# Surrogate-model predictions for possibly hypothetical materials (not first-principles results)

According to ML-r²SCAN, orthorhombic In<sub>2</sub>SiSe<sub>3</sub> in #36 has an electron effective mass including polaronic renormalisation of 0.50 m_e.